Estimated by a model fitted to DFT

compound	space group	system	functional	remark	result
La2O3	P-3m1	Li migration by the vacancy mechanism, hexagonal, on La's site, paired with a vacancy of La, charge -5	ML-estimated r2SCAN	-	migration enthalpy 1.18 eV
rutile GeO2	-	Y at a Ge site beside Ca on the Ge site	ML-estimated HSE06	-	binding energy (positive if they attract) (Fermi level at the valence band's top) 0.93 eV
wurtzite GaN	-	Y on Ga's site next to interstitial Ga	ML-estimated HSE06	-	binding energy associated with Y_Ga(0) + Ga_i(+3) → Y_Ga–Ga_i(+3) 1 eV
HfZrO4	Pc	complex of one Mn atom in an interstitial position and B at a site normally held by Hf at nearest-neighbour separation, an ordered alloy	surrogate HSE06	-	complex binding energy with E_F at the conduction band's bottom 0.92 eV
sinoite (disilicon dinitride oxide)	-	defect pair of substitutional Cl on the O site and vanadium in an interstitial position	ML-DFT-HSE06	shallow levels aren't counted	trap level Et − Ev (-/0) 5.26 eV
monoclinic ZrO2	-	Fe on Zr's site next to Ga on Zr's site	surrogate HSE06	shallow levels aren't counted	E(-1/-2) − E_VBM 1.54 eV
cubic GaAs	-	As on Ga's site next to interstitial Ni	estimated HSE06	shallow levels aren't counted	distance of the +1/0 level below the conduction band 0.75 eV
m-HfO2	-	As replacing an O atom paired with substitutional Y on the Hf sublattice	surrogate HSE06	shallow levels aren't counted	transition level below conduction band (+2/+1) 3.35 eV
zinc-blende CdTe	-	Nb_Cd substitutional defect adjacent to one Be atom in place of a host Cd atom	ML-HSE06	-	binding energy at E_F = the conduction band's bottom 0.02 eV
wurtzite AlN	-	As substituting for N and substitutional B on the Al site on neighbouring sites	ML-estimated HSE06	shallow levels aren't counted	energy of the +3/+2 transition below the conduction band bottom 4.99 eV
α-Al2O3	-	Li at an Al site next to an extra, interstitial C atom	ML-HSE06	-	binding energy (positive if they attract) (between neutral defects) 6.65 eV
4H-SiC	P63mc	substitutional B on the C site next to Co occupying one Si site	ML-predicted HSE06	shallow levels aren't counted	ε(0/-1) referenced to the valence band edge 1.45 eV
bulk 2H-WSe2	-	nearest-neighbour pair of Al on the W sublattice and one Nb atom in place of a host W atom	ML-HSE06	-	fixed-charge binding energy for Al_W(-2) + Nb_W(-1) → Al_W–Nb_W(-3) -0.91 eV
rock salt magnesium monoxide	-	complex formed by Be substituting for Mg and vanadium at an interstitial site	estimated HSE06	-	pair binding energy (positive if bound) for Be_Mg[-] + vanadium_i[0] -> (Be_Mg–vanadium_i)[-] 1.87 eV
alpha-quartz SiO2	P3221	N_O-O_i complex	ML-estimated HSE06	shallow levels aren't counted	energy of the -1/-3 transition above the valence band top 6.1 eV
InGaZnO4	P2/m	+2 state of mobile interstitial W, ordered crystalline	surrogate r2SCAN	-	migration barrier 1.22 eV
zinc-blende BN	-	nearest-neighbour pair of the Ni_B substitutional defect and the Al_B substitutional defect	ML-estimated HSE06	-	complex binding energy with E_F at the valence band's top 0.01 eV
HfSiO4	I41/amd	nearest-neighbor pair of a Co interstitial and substitutional Be on the Hf sublattice	ML-predicted HSE06	shallow levels aren't counted	(+2/+1) level measured from the valence band maximum 0.41 eV
bixbyite In2O3	Ia-3	Sr_In substitutional defect and C occupying one O site on neighbouring sites	ML-estimated HSE06	shallow levels aren't counted	+3/+1 transition level relative to the CBM (downward) 0.04 eV
anatase TiO2	-	mobile interstitial Ga in charge state +1	ML-estimated r2SCAN	-	migration barrier 0.9 eV
LaAlO3	-	0 state of Sn_i, rhombohedral	ML-predicted r2SCAN	-	migration barrier 1.06 eV
C	Fd-3m	Cl_C substitution paired with a Be_i interstitial	ML-HSE06	shallow levels aren't counted	transition level above valence band (+3/+2) 0.78 eV
bulk 2H-MoS2	-	single Si atom replacing Mo with a single Mg atom replacing Mo as its nearest neighbour	surrogate HSE06	shallow levels aren't counted	distance of the 0/-1 level below the conduction band 1.15 eV
Sc2O3	Ia-3	Ni hopping via vacancies, bixbyite, on Sc's site, paired with a vacancy of Sc, charge -2	ML-HSE06	-	migration barrier 2.37 eV
α-SnO	P4/nmm	one Al atom in place of a host Sn atom and Li at an interstitial site side by side	surrogate HSE06	shallow levels aren't counted	transition level for +1/0 relative to the VBM 0.03 eV
3C-GaP	-	vacancy of Ga next to interstitial Li	estimated HSE06	shallow levels aren't counted	transition level above valence band (+1/0) 0.02 eV
wurtzite ZnO	-	complex of sulfur substituting for oxygen and selenium in place of one oxygen atom	ML-HSE06	shallow levels aren't counted	E(+1/0) − E_VBM 0.59 eV
diamond cubic silicon	-	complex formed by a Te substitutional and a vanadium interstitial defect	estimated HSE06	-	pair binding energy (Te_Si^• + vanadium_i^× -> (Te_Si–vanadium_i)^•, positive means attraction) 1.02 eV
rutile SnO2	-	As on Sn's site next to Ta on Sn's site	ML-predicted HSE06	-	binding energy (positive if they attract) (As_Sn(-1) + Ta_Sn(+1) → As_Sn–Ta_Sn(0)) 0.85 eV
beta-Si3N4	P63/m	zirconium at a silicon site beside a Zn_Si substitution	ML-estimated HSE06	-	complex binding energy, Zn_Si(-2) + Zr_Si(-1) → Zn_Si–Zr_Si(-3) -0.94 eV
CuAu-I ordered InGaAs2	P-4m2	one Si atom in place of a host In atom immediately neighbouring a single Fe atom replacing Ga, an ordered alloy	estimated HSE06	-	binding energy (Fermi level at mid-gap) 0.28 eV
BeO	P63mc	-1 state of Lu on the Be site paired with a Be vacancy, wurtzite	surrogate r2SCAN	-	hopping barrier for long-range diffusion 2.5 eV